# ML estimates

ML-PBEsol gives the (110) surface of ScRh3Sb (space group I4mm) a work function of 4.32 eV.

ML-r²SCAN gives the (0001) surface of VFe6Ge (space group R-3m) a work function of 4.60 eV.

ML-r²SCAN gives RuWO6(01-12) surface (space group R-3, rhombohedral) a work function of 6.76 eV.

ML-r2SCAN+rVV10 gives Hf6Zr2TiPb(211) surface (space group Fm-3m, cubic) a work function of 3.70 eV.

ML-PBEsol predicts that ScAu2Zn3(10-10) surface (space group P6/mmm, hexagonal) has a work function of 4.12 eV.

ML-r2SCAN+rVV10 gives the (11-1) surface of Nb2MoO7 (space group P1) a work function of 5.12 eV.

ML-r²SCAN predicts that the (114) surface of La4AgZn (space group P4/mmm) has a work function of 2.97 eV.

ML-r²SCAN gives MnPt8Cu2(10-1) surface (space group C2/m, monoclinic) a work function of 5.12 eV.